Estimated by a model fitted to DFT

cubic TbHg (110) on an orthorhombic Sr2PdO3 (001) substrate; ML-estimated r²SCAN+rVV10 (remark: this method failed a lab check: work of separation); interface separation energy 1.42 J/m^2
monoclinic TaAs2 (20-1) on a trigonal La2O2Se (0001) substrate; ML-estimated r²SCAN+rVV10 (remark: this method failed a lab check: work of separation); interface separation energy 0.92 J/m^2
tetragonal MnPt (001) on a cubic ZrW2 (100) substrate; ML-estimated r²SCAN+rVV10; interface separation energy 4.9 J/m^2
Pm-3m LiTl(110) on P6/mmm NdGa2(10-11); ML-estimated r²SCAN+rVV10; interface separation energy 1.48 J/m^2
monoclinic Co2Al9 (101) on a hexagonal ThNi2 (0001) substrate; ML-estimated r²SCAN+rVV10; interface separation energy 4.27 J/m^2
cubic ErMg (111) on a cubic K2O (111) substrate; ML-estimated r²SCAN+rVV10 (remark: this method failed a lab check: work of separation); interface separation energy 1.04 J/m^2
P63/mmc MnSb(10-10) on F-43m GaAs(110); ML-estimated r²SCAN+rVV10 (remark: this method failed a lab check: work of separation); interface separation energy 1.33 J/m^2
tetragonal Zr5Te4 (100) on a cubic PdSb2 (110) substrate; ML-estimated r²SCAN+rVV10; interface separation energy 1.33 J/m^2